# Values estimated by a neural network for materials that may not exist (not simulated directly)

Compound & Theory & Remark & Estimated Tauc gap [eV] \\
\hline
amorphous B47Cr38W15 oxide & ML-r2SCAN with HSE06's shift & a learned potential made the glass; this method failed a lab check & 4.0 \\
amorphous Si63Al29Ni8 oxynitride with 18% N & ML-r2SCAN with HSE06's shift & a learned potential made the glass; this method failed a lab check & 4.9 \\